{"formula": "monoclinic NiO₂ (nickel(IV) oxide)", "sg": "Cm", "case": "Oᵢ", "xc": "ML-DD-RSH-CAM", "remark": "further charges may be stable", "E(1+/0) - E_VBM [eV]": 1.48}
{"formula": "orthorhombic MoCuNaS₃", "sg": "Cmcm", "case": "Ni_Mo", "xc": "ML-DFT-HSE06", "remark": "further charges may be stable", "E(1+/0) - E_VBM [eV]": 0.15}
{"formula": "CdZnSe2", "sg": "P-4m2", "case": "In on Cd's site", "xc": "ML-DFT-HSE06", "remark": "further charges may be stable", "E(1+/0) - E_VBM [eV]": 1.85}
{"formula": "hexagonal GaNiLa₃S₇", "sg": "P6₃", "case": "vanadium incorporated on the Ni sublattice", "xc": "ML-r²SCAN with HSE06 band edges", "remark": "further charges may be stable", "E(1+/0) - E_VBM [eV]": 1.80}
{"formula": "hexagonal Ge₃P₄", "sg": "P6₃/m", "case": "V_P", "xc": "ML-r²SCAN with HSE06 band edges", "remark": "further charges may be stable", "E(1+/0) - E_VBM [eV]": 0.30}
{"formula": "Y2AsP", "sg": "Pnnm", "case": "P vacancy", "xc": "ML-r²SCAN with HSE06 band edges", "remark": "further charges may be stable", "E(1+/0) - E_VBM [eV]": 0.31}
{"formula": "monoclinic ZnTiNa₂Si₂O₈", "sg": "Pm", "case": "Tiᵢ", "xc": "ML-DFT-HSE06", "remark": "further charges may be stable", "E(1+/0) - E_VBM [eV]": 4.79}
{"formula": "sulvanite-type copper vanadium selenide", "case": "F_Se", "xc": "ML-r²SCAN with HSE06 band edges", "remark": "further charges may be stable", "E(1+/0) - E_VBM [eV]": 0.50}
{"formula": "LuVSe4", "sg": "I41/a", "case": "interstitial Se", "xc": "ML-r²SCAN with HSE06 band edges", "remark": "further charges may be stable", "E(1+/0) - E_VBM [eV]": 0.38}
{"formula": "monoclinic YTlP₂Se₆", "sg": "P2₁", "case": "Seᵢ", "xc": "ML-r²SCAN+rVV10 with HSE06 band edges", "remark": "further charges may be stable", "E(1+/0) - E_VBM [eV]": 0.48}
{"formula": "rhombohedral CuGeAsS", "sg": "R3m", "case": "Mg_Cu", "xc": "ML-DFT-HSE06", "remark": "further charges may be stable", "E(1+/0) - E_VBM [eV]": 0.39}
{"formula": "monoclinic ZnCd₂Te₃", "sg": "Cc", "case": "Pr_Cd", "xc": "ML-DFT-HSE06", "remark": "further charges may be stable; 4f levels left out", "E(1+/0) - E_VBM [eV]": 1.76}
{"formula": "monoclinic GaNbO₄ (gallium orthoniobate)", "sg": "C2/m", "case": "Cr_Nb", "xc": "ML-DFT-HSE06", "remark": "further charges may be stable", "E(1+/0) - E_VBM [eV]": 1.44}
{"formula": "tetragonal NaCsTe", "sg": "P4/nmm", "case": "Sr_Cs", "xc": "ML-DFT-HSE06", "remark": "further charges may be stable", "E(1+/0) - E_VBM [eV]": 2.88}
{"formula": "hexagonal Sr₃Ba₃Sb₂N₂", "sg": "P6₃/mmc", "case": "Er_Ba", "xc": "ML-r²SCAN+rVV10 with HSE06 band edges", "remark": "further charges may be stable; 4f levels left out", "E(1+/0) - E_VBM [eV]": 1.35}
{"formula": "monoclinic PdSeO₄ (palladium(II) selenate)", "sg": "C2/c", "case": "N_O", "xc": "ML-r²SCAN with HSE06 band edges", "remark": "further charges may be stable", "E(1+/0) - E_VBM [eV]": 0.73}